Rough figures, taken from calculations and perturbed at random

- β-Si3N4, single P atom replacing Si immediately neighbouring P substituting for Si: approximate HSE06 (remark: some electrons of P_Si–P_Si(-4) may be the host's own; P_Si–P_Si(-4) may not be converged; some electrons of P_Si(-3) may be the host's own) charge-conserving binding energy for P_Si(-3) + P_Si(-1) → P_Si–P_Si(-4) -0.36 eV
- polar orthorhombic HfO2 [Pca21], F on O's site next to Sr on Hf's site: approximate HSE06 (remark: the host may rearrange around F_O–Sr_Hf(+2); the host may rearrange around Sr_Hf(+1)) binding energy for F_O(+1) + Sr_Hf(+1) → F_O–Sr_Hf(+2) -0.06 eV
- fluorite CaF2, H_i interstitial beside La on the Ca site: approximate HSE06 (remark: La_Ca–H_i(+2) is lower with its parts further apart) transition level below conduction band (+2/0) 4.69 eV
- cubic diamond (C), complex of the Mg_C substitutional defect and P on the C sublattice at nearest-neighbour separation: approximate HSE06 binding energy (positive if they attract) (Mg_C(-1) + P_C(+1) → Mg_C–P_C(0)) 1.61 eV